Surrogate-model predictions

{"compound": "FeNi(001)/TmMg(110)", "method": "ML-r2SCAN+rVV10", "work of separation per unit area [J/m^2]": 3.1}
{"compound": "hexagonal NbN(10-12)/ScPO4(110)", "method": "ML-r2SCAN+rVV10", "remark": "this method failed a lab check: work of separation", "work of separation per unit area [J/m^2]": 1.52}
{"compound": "ScB2(10-11)/KZnF3(110)", "method": "ML-r2SCAN+rVV10", "remark": "this method failed a lab check: work of separation", "work of separation per unit area [J/m^2]": 1.6}
{"compound": "Mo(110)/Si3Ge(210) [diamond structure (310)]", "method": "ML-r2SCAN+rVV10", "remark": "this method failed a lab check: work of separation", "work of separation per unit area [J/m^2]": 3.59}
{"compound": "MoP(0001)/CaHBr(001)", "method": "ML-r2SCAN+rVV10", "remark": "this method failed a lab check: work of separation", "work of separation per unit area [J/m^2]": 0.5}
{"compound": "I4/mmm Gd2BiO2(101) on I4/mmm TiAl3(001)", "method": "ML-r2SCAN+rVV10", "work of separation per unit area [J/m^2]": 1.76}
{"compound": "Pt2Si(100)/SrRuO3(010)", "method": "ML-r2SCAN+rVV10", "work of separation per unit area [J/m^2]": 1.96}
{"compound": "P63/mmc Pm(0001) on P6/mmm YB2(10-11)", "method": "ML-r2SCAN+rVV10", "work of separation per unit area [J/m^2]": 2.47}
{"compound": "ZrSi(111)/TaB2(0001)", "method": "ML-r2SCAN+rVV10", "work of separation per unit area [J/m^2]": 4.2}
{"compound": "Pm-3n Nb3Pt(111) on R-3m GeSb2Te4(0001)", "method": "ML-r2SCAN+rVV10", "remark": "this method failed a lab check: work of separation", "work of separation per unit area [J/m^2]": 2.81}
{"compound": "P4/mmm CoPt(101) on I41/amd TaBO4(110)", "method": "ML-r2SCAN+rVV10", "remark": "this method failed a lab check: work of separation", "work of separation per unit area [J/m^2]": 1.29}
{"compound": "YbHg(110)/Nb3Te(100)", "method": "ML-r2SCAN+rVV10", "work of separation per unit area [J/m^2]": 2.49}